Surrogate-model predictions for real and hypothetical materials

With ML-HSE, we obtain for Fr$_{3}$CsCu$_{2}$I$_{8}$ (space group P4/mmm) an estimated band gap of 0.21 eV.

Calculations on Ca$_{2}$OSe (space group Pmmn) with ML-HSE yield an estimated band gap of 3.44 eV.

Calculations on Mg$_{2}$Ag$_{3}$Zn (space group Cmmm) with ML-HSE yield an estimated band gap of 0.00 eV.

With ML-HSE, we obtain for Ba2Sr3Ca4I18 (space group R-3m) an estimated band gap of 4.49 eV.

With ML-HSE, we obtain for Rb$_{2}$LiAmBr$_{6}$ (space group Fm-3m) an estimated band gap of 2.38 eV.

With ML-HSE06+D3, we obtain for BP (boron monophosphide) (space group F-43m) an estimated band gap of 1.97 eV.

With ML-HSE, we obtain for Mg3SnON2 (space group P-1) an estimated band gap of 1.41 eV.

Calculations on LiMg$_{2}$Sc$_{12}$In$_{6}$Ag (space group C2/c) with ML-HSE06 with spin-orbit coupling yield an estimated band gap of 0.00 eV.

Calculations on LiGeSeS (space group P1) with ML-HSE yield an estimated band gap of 2.37 eV.

Calculations on RbSeAg$_{2}$F (space group P2$_{1}$/m) with an ML model of an optimally tuned hybrid with spin-orbit coupling yield an estimated band gap of 1.88 eV.

Calculations on TlUCl$_{4}$ (space group C2/c) with ML-HSE yield an estimated band gap of 1.57 eV.

Calculations on K$_{2}$Mo$_{4}$Pt$_{2}$O$_{15}$ (space group I-4) with ML-HSE yield an estimated band gap of 2.72 eV.

With ML-HSE, we obtain for Ba$_{2}$Ra$_{6}$ReBi$_{3}$O$_{17}$ (space group P6$_{3}$mc) an estimated band gap of 1.62 eV.

With ML-HSE, we obtain for ZrAuTl (space group F-43m) an estimated band gap of 0.56 eV.

With ML-HSE, we obtain for Na$_{3}$KNiH$_{6}$ (space group R-3m) an estimated band gap of 2.56 eV.

With ML-HSEsol, we obtain for RaCd$_{18}$Hg$_{17}$Se$_{35}$S (space group Cm) an estimated band gap of 0.77 eV.

Calculations on Zn$_{2}$AlSe$_{4}$ (space group Fd-3m) with ML-HSE yield an estimated band gap of 0.00 eV.

With ML-HSE, we obtain for HfMg$_{2}$Nb$_{3}$Zn$_{6}$Ga$_{4}$ (space group Pmm2) an estimated band gap of 0.00 eV.

Calculations on Mg$_{3}$Mn$_{2}$CdS$_{2}$O$_{4}$ (space group Pna2$_{1}$) with ML-evGW0 yield an estimated band gap of 2.98 eV.

Calculations on Na$_{10}$Al$_{3}$Ga$_{3}$F$_{28}$ (space group Cccm) with ML-HSE yield an estimated band gap of 8.48 eV.

Calculations on LiMn$_{3}$Ni$_{6}$Sb$_{2}$O$_{16}$ (space group I-4m2) with ML-HSE yield an estimated band gap of 2.41 eV.

With ML-HSE, we obtain for BiZn$_{2}$ScO$_{6}$ (space group R3) an estimated band gap of 2.87 eV.

With ML-HSE, we obtain for MnScSbSe$_{4}$ (space group P3m1) an estimated band gap of 1.26 eV.

Calculations on Cs$_{4}$As$_{3}$ (space group Cmcm) with ML-DD-RSH-CAM with spin-orbit coupling yield an estimated band gap of 0.99 eV.